Neither calculated nor measured, every value below is a machine-learned model's estimate of what the named method would find. Some random noise has been added.

For reference, the ML-estimated HSE06 hybrid DFT binding energy (neutral pair from neutral constituents, isolated defects minus complex) for a complex of hydrogen incorporated on the oxygen sublattice and yttrium incorporated on the germanium sublattice in tetragonal germanium dioxide is about 1.3 eV.
When 1L MoS2 containing a single Au atom replacing Mo and a single Na adatom as nearest neighbours is treated with ML-estimated HSE06 hybrid DFT, the binding energy (cost of moving the two defects far apart, all species neutral) is about 1.92 eV.
The table lists the ML-estimated HSE06 hybrid DFT neutral-pair binding energy (positive when the pair is more stable than its separate neutral parts) for the 1NN complex of a vacancy left by a missing Se atom with Mg on the Mo sublattice in 1L MoSe2 as 2.5 eV.
Q: What is the ML-estimated HSE06 hybrid DFT pairing energy for neutral pair from neutral constituents (energy cost of separating the pair) for a pair made of substitutional sulfur on the oxygen site and an interstitial vanadium atom in monoclinic hafnium oxide (P2$_{1}$/c)? A: about 0.3 eV.
Result for a barium-on-boron substitution adjacent to a sulfur-on-nitrogen substitution in c-BN, ML-estimated HSE06 hybrid DFT level, binding energy (positive if they attract) (between neutral defects): 1.8 eV.
The ML-estimated HSE06 hybrid DFT functional places the binding energy (neutral pair from neutral constituents, energy released on pairing) for the (P(As)–Ag(i)) defect complex in zinc blende gallium arsenide at about 0.0 eV.
The short answer is that the ML-estimated HSE06 hybrid DFT binding energy of the complex (neutral defects, > 0 is attractive) for an O self-interstitial neighboring an As substitutional on O in ceria (ceric oxide) is 1.2 eV.
In ML-estimated HSE06 hybrid DFT, the pair binding energy (neutral pair from neutral constituents, > 0 is attractive) associated with the (In_{Cd} + Pdᵢ) complex in cubic cadmium(II) telluride is 0.76 eV.
Evaluating the complex binding energy (neutral pair from neutral constituents, positive = bound) for the (B_Si + Re_Si) complex in HfSiO4 (I41/amd) with ML-estimated HSE06 hybrid DFT gives about 2.0 eV.
